Output of a DFT surrogate for possibly hypothetical materials

- amorphous Ga20Si14As22Se44 (at.%): an ML model of a learned potential ρ 4.13 g/cm³